Estimates for ideal, clean interfaces

surrogate r2SCAN+rVV10 run on hexagonal ZrNi₃(101̄0) grown on β-W(110) finished: interfacial work of separation = 5.21 J m-2
surrogate r2SCAN+rVV10 run on film of Pd(111) on Ni₂Si(100) (Co2Si type) (remark: this method has passed no lab check, and failed one on pairs that react) finished: interfacial work of separation = 3.97 J m-2
surrogate r2SCAN+rVV10 run on cubic ScPd₃(100) grown on orthorhombic Nb₂C(011) finished: interfacial work of separation = 3.19 J m-2
surrogate r2SCAN+rVV10 run on tetragonal Pd₄S(001) grown on cubic KHgF₃(100) (remark: this method failed a lab check: work of separation) finished: interfacial work of separation = 1.94 J m-2
surrogate r2SCAN+rVV10 run on Fm-3m CoSi2(111) on P42/mnm IrO2(100) finished: interfacial work of separation = 3.7 J m-2
surrogate r2SCAN+rVV10 run on C2/c Ta2O5(100) on R-3c RhF3(01-12) finished: interfacial work of separation = 1.41 J m-2
surrogate r2SCAN+rVV10 run on cubic VN(100) grown on tetragonal Cu₂ZnSnSe₄(100) (remark: this method failed a lab check: work of separation) finished: interfacial work of separation = 0.8 J m-2
surrogate r2SCAN+rVV10 run on orthorhombic PtSi(011) grown on rhombohedral RbLuO₂(0001) (remark: this method failed a lab check: work of separation) finished: interfacial work of separation = 0.65 J m-2
surrogate r2SCAN+rVV10 run on scheelite CaWO₄(001) grown on SiO₂(001) [P4₃2₁2] finished: interfacial work of separation = 2.3 J m-2
surrogate r2SCAN+rVV10 run on film of Ca(111) on MoSi₂(001) (molybdenum disilicide type) (remark: this method has passed no lab check, and failed one on pairs that react) finished: interfacial work of separation = 2.69 J m-2
surrogate r2SCAN+rVV10 run on C15 HfMo₂(110) grown on cubic SiGe(110) (remark: this method failed a lab check: work of separation) finished: interfacial work of separation = 4.29 J m-2
surrogate r2SCAN+rVV10 run on tetragonal Hf₂Ge(211) grown on rhombohedral CsICl₂(011̄2) (remark: this method failed a lab check: work of separation) finished: interfacial work of separation = 2.13 J m-2
surrogate r2SCAN+rVV10 run on hexagonal YCu₅(0001) grown on tetragonal FePt(001) finished: interfacial work of separation = 3.77 J m-2
surrogate r2SCAN+rVV10 run on hexagonal HfB₂(0001) grown on monoclinic Te₂O₅(001) (remark: this method failed a lab check: work of separation) finished: interfacial work of separation = 4.1 J m-2
surrogate r2SCAN+rVV10 run on bcc Nb(110) grown on tetragonal Ti₅Te₄(110) finished: interfacial work of separation = 2.11 J m-2
surrogate r2SCAN+rVV10 run on Os(0001) on Ti-ended Ti2SnC(0001) (211 MAX structure) (remark: this method has passed no lab check, and failed one on pairs that react) finished: interfacial work of separation = 5.74 J m-2
surrogate r2SCAN+rVV10 run on cubic CdS(110) grown on rock-salt LiI(100) finished: interfacial work of separation = 0.29 J m-2
surrogate r2SCAN+rVV10 run on film of Be(0001) on TiAl-terminated Ti₃AlN(111) (antiperovskite type) (remark: this method has passed no lab check, and failed one on pairs that react) finished: interfacial work of separation = 3.82 J m-2
surrogate r2SCAN+rVV10 run on TiSi₂(001) [Fddd] grown on cubic YB₆(110) finished: interfacial work of separation = 2.98 J m-2
surrogate r2SCAN+rVV10 run on monoclinic Nb₆C₅(021) grown on rock-salt HoS(100) finished: interfacial work of separation = 1.93 J m-2
surrogate r2SCAN+rVV10 run on R-3m BaTiF6(10-10) on Immm LiC(011) finished: interfacial work of separation = 0.34 J m-2
surrogate r2SCAN+rVV10 run on Fm-3m Ag(100) on P63mc BeO(11-20) (remark: this method failed a lab check: work of separation) finished: interfacial work of separation = 0.53 J m-2
surrogate r2SCAN+rVV10 run on hexagonal MoN(112̄0) grown on tetragonal MoO₂(100) finished: interfacial work of separation = 2.67 J m-2
surrogate r2SCAN+rVV10 run on fcc Au(100) grown on tetragonal Ni₃P(100) finished: interfacial work of separation = 2.6 J m-2
surrogate r2SCAN+rVV10 run on film of Al(001) on GeO₂(0001) (quartz structure) (remark: this method failed a lab check: a work of adhesion's change between two substrates) finished: interfacial work of separation = 0.27 J m-2
surrogate r2SCAN+rVV10 run on orthorhombic Rb₂PtS₂(011) grown on rhombohedral Bi₂Se₃(0001) finished: interfacial work of separation = 0.35 J m-2
surrogate r2SCAN+rVV10 run on tetragonal WSi₂(110) grown on orthorhombic CaTiO₃(010) (remark: this method failed a lab check: work of separation) finished: interfacial work of separation = 1.49 J m-2
surrogate r2SCAN+rVV10 run on film of Pt(111) on TaN(001) (rock salt structure) (remark: this method has passed no lab check, and failed one on pairs that react) finished: interfacial work of separation = 4.34 J m-2
surrogate r2SCAN+rVV10 run on hexagonal Cd(101̄0) grown on orthorhombic YFeO₃(110) (remark: this method failed a lab check: work of separation) finished: interfacial work of separation = 1.03 J m-2
surrogate r2SCAN+rVV10 run on cubic LuRh₂(100) grown on cubic Cu₃TaS₄(100) (remark: this method failed a lab check: work of separation) finished: interfacial work of separation = 2.12 J m-2
surrogate r2SCAN+rVV10 run on tetragonal BaTiO₃(100) grown on antiperovskite Na₃OCl(100) finished: interfacial work of separation = 2 J m-2
surrogate r2SCAN+rVV10 run on hexagonal VP(101̄0) grown on rhombohedral Ga₂O₃(101̄1) (remark: this method failed a lab check: work of separation) finished: interfacial work of separation = 1.51 J m-2